Surrogate-model predictions

When cubic ZrC(100) on a cubic RbCaF3(100) substrate is calculated with estimated r2SCAN+rVV10 (remark: this method failed a lab check: work of separation), the work of separation is 0.7 J/m².

We ran estimated r2SCAN+rVV10 on cubic ZrIr3(100) on a tetragonal Cu2ZnSnSe4(100) substrate (remark: this method failed a lab check: work of separation) and found that its work of separation is 3.1 J/m².

When hexagonal WB2(0001) on an orthorhombic Zr3AlN(001) substrate is calculated with estimated r2SCAN+rVV10, the work of separation is 4.1 J/m².

When orthorhombic TaB(010) on a cubic LuPd(110) substrate is calculated with estimated r2SCAN+rVV10, the work of separation is 3.7 J/m².

We ran estimated r2SCAN+rVV10 on Fm-3m Cu(100) on Pm-3m BaSnO3(100) (remark: this method failed a lab check: work of separation) and found that its work of separation is 1.9 J/m².

When SiO2(110) (I-42d) on a tetragonal CaMoO4(112) substrate is calculated with estimated r2SCAN+rVV10, the work of separation is 1.7 J/m².

We ran estimated r2SCAN+rVV10 on tetragonal CuAl2(101) on a cubic HgF2(100) substrate (remark: this method failed a lab check: work of separation) and found that its work of separation is 3.4 J/m².

When cubic LaRu2(100) on a cubic Si(100) substrate is calculated with estimated r2SCAN+rVV10 (remark: this method failed a lab check: work of separation), the work of separation is 3.5 J/m².